Machine-learning estimates, not calculations

a film of Zr(0001) on YVO4(100) was studied in surrogate r2SCAN+rVV10 (remark: this method failed a lab check: a work of adhesion's change between two substrates), where its work of separation equals 2.32 J/m². Within surrogate r2SCAN+rVV10, the Tb2O2Te(103)/Sb2Se3(101) interface is found to have a work of separation of 0.52 J/m². Within surrogate r2SCAN+rVV10, Fdd2 Y3Ge5(011) on Pm-3m CuAu3(100) is found to have a work of separation of 2.4 J/m². P4/mmm MnIr(110) on P21/m NbSe3(10-1) was studied in surrogate r2SCAN+rVV10, where its work of separation equals 1.68 J/m². Within surrogate r2SCAN+rVV10, the PrMg(111)/tetragonal MoO2(101) interface is found to have a work of separation of 3.36 J/m². Pm-3m KMnF3(100) on Pbam Bi2Al4O9(100) was studied in surrogate r2SCAN+rVV10, where its work of separation equals 0.43 J/m². Within surrogate r2SCAN+rVV10, the YPt3(110)/CoAl2O4(100) interface (remark: this method failed a lab check: work of separation) is found to have a work of separation of 2.52 J/m². Within surrogate r2SCAN+rVV10, Fm-3m Ca(100) on Fm-3m PbSe(100) (remark: this method failed a lab check: work of separation) is found to have a work of separation of 1.42 J/m². the FeSn(0001)/Ti2AlN(0001) interface was studied in surrogate r2SCAN+rVV10, where its work of separation equals 4.38 J/m². Within surrogate r2SCAN+rVV10, a film of Ce(001) on BaWO4(001) (remark: this method failed a lab check: a work of adhesion's change between two substrates) is found to have a work of separation of 1.03 J/m². a film of Ag(111) on RuB2(210) was studied in surrogate r2SCAN+rVV10 (remark: this method has passed no lab check, and failed one on pairs that react), where its work of separation equals 2.45 J/m². Within surrogate r2SCAN+rVV10, the Au(100)/Co3O4(100) interface (remark: this method failed a lab check: work of separation) is found to have a work of separation of 1.63 J/m². Within surrogate r2SCAN+rVV10, the LaSn3(110)/RbTmS2(0001) interface (remark: this method failed a lab check: work of separation) is found to have a work of separation of 0.38 J/m². Within surrogate r2SCAN+rVV10, the FeRh(111)/SrCuAs(0001) interface (remark: this method failed a lab check: work of separation) is found to have a work of separation of 2.11 J/m². Within surrogate r2SCAN+rVV10, the TiAl(001)/cubic NbN(100) interface is found to have a work of separation of 3.79 J/m². Within surrogate r2SCAN+rVV10, Ni(111) on BeAl2O4(100) (olivine structure) (remark: this method failed a lab check: a work of adhesion's change between two substrates) is found to have a work of separation of 1.8 J/m².